# Machine-learning estimates for possibly hypothetical materials

When Sr₂Rh₂Sb [C2/c] is calculated with ML-r2SCAN, the Drude plasma frequency is 1.94 eV.
We ran ML-r2SCAN on YTi₂Pt₉ [P4/mmm] and found that its Drude plasma frequency is 2.91 eV.
When HfPt₆Cu₅ [Cmmm] is calculated with ML-r2SCAN, the Drude plasma frequency is 5.17 eV.
We ran ML-r2SCAN on Mg₄IrIn₅ [P4/mmm] and found that its Drude plasma frequency is 6.50 eV.
We ran ML-r2SCAN on Au₆Cd₈Al [R-3] and found that its Drude plasma frequency is 5.75 eV.
When BiYCo₄Sn₂ [P-6m2] is calculated with ML-r2SCAN, the Drude plasma frequency is 2.66 eV.
When Sc₄Co₂CuGa [P-1] is calculated with ML-r2SCAN, the Drude plasma frequency is 2.43 eV.
When MoPN₃ [Amm2] is calculated with ML-r2SCAN, the Drude plasma frequency is 1.29 eV.